Estimated by a model fitted to DFT

We ran estimated HSE06 on the Hf_Si substitutional defect paired with one La atom in place of a host Si atom at nearest-neighbour distance in β-Si3N4 in P63/m and found that its neutral-state association energy is 0.36 eV.
When a nearest-neighbor pair of niobium substituting for hafnium and substitutional niobium on the hafnium sublattice in baddeleyite-type HfO2 is calculated with ML-predicted HSE06 (remark: shallow levels aren't counted), the (-1/-2) level measured from the valence band maximum is 4.8 eV.